Approximate values from a learned model.

Crystal & Functional & Remark & Valence-band offset (first layer minus the second layer) [eV] \\
\hline
In0.5Ga0.5As0.5P0.5/GaAs on GaAs(001) & ML-HSE06 + spin-orbit coupling & this method failed a lab check & -0.11 \\
MgS–SiGe (34.375% Ge) heterointerface on GaAs(001) & ML-HSE06 + spin-orbit coupling & this method failed a lab check & -2.28 \\
InAs0.4375P0.5625/AlAs on GaP(001) & ML-HSE06 + spin-orbit coupling & this method failed a lab check & 0.59 \\
In$_{0.25}$Al$_{0.75}$As$_{0.375}$P$_{0.625}$–InAlP (87.5% In) heterointerface on In$_{0.81}$Al$_{0.19}$As(001) & ML-HSE06 + spin-orbit coupling & this method failed a lab check & 0.06 \\
AlGaSb (37.5% Al)–GaSb heterointerface on In$_{0.0625}$Ga$_{0.9375}$Sb(001) & ML-HSE06 + spin-orbit coupling & this method failed a lab check & -0.18 \\
AlAs0.125Sb0.875/AlAs on Al0.9375Ga0.0625Sb(001) & ML-HSE06 + spin-orbit coupling & this method failed a lab check & 0.29 \\
Hg0.0625Cd0.9375S/In0.6875Ga0.3125As0.3125P0.6875 on Ge(110) & ML-HSE06 + spin-orbit coupling & this method failed a lab check & -1.09 \\
AlAsSb (87.5% Sb)–In$_{0.875}$Ga$_{0.125}$As$_{0.6875}$Sb$_{0.3125}$ heterointerface on InAs(001) & ML-HSE06 + spin-orbit coupling & this method failed a lab check & -0.20 \\
In$_{0.5625}$Al$_{0.0625}$Ga$_{0.375}$As–In$_{0.375}$Al$_{0.625}$As$_{0.5625}$P$_{0.4375}$ heterointerface on GaSb(001) & ML-HSE06 + spin-orbit coupling & this method failed a lab check & 0.28 \\
InAlP (75% In)–In$_{0.5}$Al$_{0.0625}$Ga$_{0.4375}$As heterointerface on In$_{0.0625}$Ga$_{0.9375}$As(001) & ML-HSE06 + spin-orbit coupling & this method failed a lab check & -0.64 \\
InGaAs (6.25% In)–MgS heterointerface on GaAs(001) & ML-HSE06 + spin-orbit coupling & this method failed a lab check & 2.49 \\
Si$_{0.375}$Ge$_{0.5}$Sn$_{0.125}$–SiGe (43.75% Ge) heterointerface on Si$_{0.6875}$Ge$_{0.3125}$(110) & ML-HSE06 + spin-orbit coupling & this method failed a lab check & 0.52 \\
In$_{0.375}$Al$_{0.5}$Ga$_{0.125}$As$_{0.1875}$P$_{0.8125}$–In$_{0.0625}$Al$_{0.875}$Ga$_{0.0625}$As heterointerface on AlP(001) & ML-HSE06 + spin-orbit coupling & this method failed a lab check & -0.21 \\
In$_{0.3125}$Al$_{0.5625}$Ga$_{0.125}$As–InAlP (75% In) heterointerface on InAs$_{0.125}$P$_{0.875}$(001) & ML-HSE06 + spin-orbit coupling & this method failed a lab check & 0.26 \\
AlAsP (12.5% P)–AlAsP (18.75% P) heterointerface on Si$_{0.875}$Ge$_{0.125}$(001) & ML-HSE06 + spin-orbit coupling & this method failed a lab check & 0.04 \\
In0.75Ga0.25P/In0.6875Ga0.3125As0.25P0.75 on In0.5Al0.5As(001) & ML-HSE06 + spin-orbit coupling & this method failed a lab check & -0.11 \\
In$_{0.0625}$Al$_{0.6875}$Ga$_{0.25}$As–GaPSb (75% Sb) heterointerface on Al$_{0.875}$Ga$_{0.125}$As(001) & ML-HSE06 + spin-orbit coupling & this method failed a lab check & -1.21 \\
SiGe (18.75% Ge)–SiGe (37.5% Ge) heterointerface on Si$_{0.25}$Ge$_{0.75}$(001) & ML-HSE06 + spin-orbit coupling & this method failed a lab check & -0.09 \\
In0.6875Ga0.3125As0.0625P0.9375/InP on InP(001) & ML-HSE06 + spin-orbit coupling & this method failed a lab check & 0.14 \\
AlN/In0.25Al0.375Ga0.375N on AlN(0001) & ML-HSE06 + spin-orbit coupling & this method failed a lab check & -0.88 \\
SiGe (53.125% Ge)–SiSn (25% Sn) heterointerface on InAs(110) & ML-HSE06 + spin-orbit coupling & this method failed a lab check & 0.13 \\
In$_{0.6875}$Ga$_{0.3125}$As$_{0.5625}$P$_{0.4375}$–In$_{0.625}$Ga$_{0.375}$As$_{0.625}$Sb$_{0.375}$ heterointerface on InP(001) & ML-HSE06 + spin-orbit coupling & this method failed a lab check & -0.66 \\
Ge–ZnSTe (56.25% Te) heterointerface on GaAs(110) & ML-HSE06 + spin-orbit coupling & this method failed a lab check & 0.96 \\
In$_{0.5}$Ga$_{0.5}$As$_{0.5}$P$_{0.5}$–HgZnSe (6.25% Hg) heterointerface on GaAs(001) & ML-HSE06 + spin-orbit coupling & this method failed a lab check & 0.65 \\